Estimated by a model fitted to DFT

At the estimated r2SCAN+rVV10 level, B27-TiB(001)/cubic Ir3Ge7(100) shows an interface separation energy of 3.39 J m⁻². At the estimated r2SCAN+rVV10 level, Ag(001) on top of BaO(110) (rock salt structure) (remark: this method failed a lab check: a work of adhesion's change between two substrates) shows a work of interfacial separation per unit area of 0.92 J m⁻². At the estimated r2SCAN+rVV10 level, P213 RuSi(110) on P-3m1 CaZn2As2(10-11) shows an interface separation energy of 1.38 J m⁻². At the estimated r2SCAN+rVV10 level, cubic Co2MnGa(100)/hexagonal Dy(10-10) shows an interface separation energy of 3.51 J m⁻². At the estimated r2SCAN+rVV10 level, Pm-3m TiRu(111) on Fd-3m YNi2(111) shows an interface separation energy of 3.83 J m⁻². At the estimated r2SCAN+rVV10 level, P-3m1 Ag2F(01-11) on P63/mmc Os(10-11) shows an interface separation energy of 2.5 J m⁻². According to estimated r2SCAN+rVV10, cubic HfN(100)/tetragonal Ba4As2O(101) (remark: this method failed a lab check: work of separation) has an interface separation energy of 0.78 J m⁻². At the estimated r2SCAN+rVV10 level, D03 LaMg3(111)/1T-PtTe2(0001) shows an interface separation energy of 1.53 J m⁻².